Neural-network predictions (not calculations):

Q: What does ML-r2SCAN+rVV10 give for BeSnP2 (P-4m2)?
A: The shear modulus is 55 GPa.

Q: What does ML-r2SCAN+rVV10 give for Ba₆P₃I₂Cl (P-3m1)?
A: The shear modulus is 17 GPa.